These calculated values have been blurred a little, so none is exact

approximate HSE06 gives the 1NN complex of Ti on the Si sublattice with the Al-on-Si substitution in 4H-SiC a binding energy of the pair in charge state -1 of -0.12 eV.
approximate HSE06 predicts that Si occupying one Zr site directly beside Ge substituting for Zr in monoclinic ZrO2 has a thermodynamic +1/0 level above the valence band of 0.73 eV.
approximate HSE06 predicts that migration of interstitial Zr in Si (Fd-3m) (diamond-cubic, charge 0, unpaired electrons: 2) (remark: At the lowest form or the saddle a carrier is only weakly bound, and spreads over much of the supercell) has a rate-limiting migration barrier (in all three dimensions) of 2.08 eV.
approximate HSE06 gives a nearest-neighbor pair of an extra, interstitial F atom and substitutional P on the Si sublattice in zinc-blende SiGe (an ordered alloy) (remark: P_Si(+1) can rearrange into a lower defect; F_i can rearrange into a lower defect) a binding energy (positive if they attract) (P_Si(+1) + F_i(-1) → P_Si–F_i(0)) of -0.23 eV.
approximate HSE06 gives an Ag_Cd substitution paired with an As_Te substitution in zinc-blende CdTe a fixed-charge binding energy (q = -2) of -0.34 eV.
approximate HSE06 gives nitrogen replacing an oxygen atom in β-Ga2O3 a transition level above valence band (0/-1) of 2.43 eV.
approximate HSE06 predicts that Mg occupying one Si site adjacent to one C atom in place of a host N atom in β-Si3N4 (remark: C_N–Mg_Si can rearrange into a lower defect) has a binding energy with pair and constituents neutral of 1.24 eV.
approximate HSE06 gives Li on Ga's site next to Mn on Ga's site in wurtzite GaN (P63mc) a thermodynamic 0/-1 level above the valence band of 0.95 eV.
approximate HSE06 gives the Ca interstitial in the +2 charge state in SnO2 (rutile) an energy barrier for diffusion (excluding formation) (along [0 0 1]) of 0.42 eV.
approximate HSE06 gives Ta at a site normally held by Hf and Sc substituting for Hf on neighbouring sites in polar orthorhombic HfO2 (Pca21) a (+1/0) level measured from the valence band maximum of 0.75 eV.
approximate HSE06 gives Na replacing a Mg atom paired with a V_Mg vacancy in MgO (Fm-3m) a ε(-1/-2) above the valence band maximum of 1.06 eV.
approximate HSE06 gives C on the O site beside an Al_Zr substitution in HfZrO4 (Pc) (an ordered alloy) (remark: the host may rearrange around C_O(+4)) a binding energy (positive if they attract) (Al_Zr(-1) + C_O(+4) → Al_Zr–C_O(+3)) of 2.63 eV.
approximate HSE06 predicts that the nearest-neighbour pair of substitutional F on the S site and substitutional Cl on the S site in 2H-MoS2 (P63/mmc) has a 0/-1 level relative to the VBM of 1.6 eV.
approximate HSE06 predicts that a nearest-neighbor pair of Li replacing an Al atom and Ca in place of one Al atom in w-AlN has a binding energy of the -3 complex of -0.85 eV.
approximate HSE06 gives the F_O-V_O pair in rhombohedral LaAlO3 (R-3c) a +2/+1 charge-state transition energy above the VBM of 4.07 eV.
approximate HSE06 predicts that Zr on Si's site next to interstitial O in quartz (SiO2) (P3221) has a binding energy of the +2 complex of 1.07 eV.
approximate HSE06 gives the Ti_La–V_La complex [-2] in La2O3 (P-3m1) (hexagonal) a migration barrier (within the (0 0 1) plane) of 1.45 eV.
approximate HSE06 predicts that H at an interstitial site with S on the N sublattice as its nearest neighbour in cubic BN (remark: S_N–H_i(+2) is lower with its parts further apart) has an energy released by the reaction S_N(+1) + H_i(+1) → S_N–H_i(+2) of -0.96 eV.
approximate HSE06 predicts that a complex of an O atom occupying a F site and an extra, interstitial F atom in cubic CaF2 (remark: O_F–F_i(+2) has rearranged away from the named sites; the host may rearrange around O_F(+2)) has a binding energy associated with O_F(+2) + F_i(0) → O_F–F_i(+2) of 1.24 eV.
approximate r2SCAN gives mobile interstitial Ga in charge state +1 in ZnTe (F-43m) (zinc-blende) an activation energy for migration (in all three dimensions) of 1.5 eV.
approximate r2SCAN predicts that O migration by the vacancy mechanism in TiC (Fm-3m) (rock-salt, on C's site, paired with a vacancy of C) has an energy barrier for diffusion (excluding formation) (in all three dimensions) of 3.38 eV.
approximate HSE06 gives a single N atom replacing O adjacent to the O monovacancy in cubic Sc2O3 (Ia-3) a thermodynamic +2/+1 level above the valence band of 1.8 eV.
approximate HSE06 gives a complex of P at a Si site and a Si vacancy in hafnon (HfSiO4) (remark: P_Si–v_Si(-5) has rearranged away from the named sites; P_Si–v_Si(-5) may not be converged; P_Si–v_Si can rearrange into a lower defect; v_Si(-4) may not be converged; v_Si can rearrange into a lower defect) a stabilization energy of the pair in P_Si(-1) + v_Si(-4) → P_Si–v_Si(-5) of -0.73 eV.
approximate HSE06 gives Si hopping via vacancies in AlAs (F-43m) (zinc-blende, on Al's site, paired with a vacancy of Al, charge -2) a migration enthalpy (in all three dimensions) of 2.51 eV.